Estimated by a model fitted to DFT

{"compound": "polar orthorhombic HfO2", "system": "Ta substituting for Hf beside Br substituting for O", "method": "surrogate HSE06", "remark": "shallow levels aren't counted", "location of ε(-5/-6) above the valence band edge [eV]": 5.93}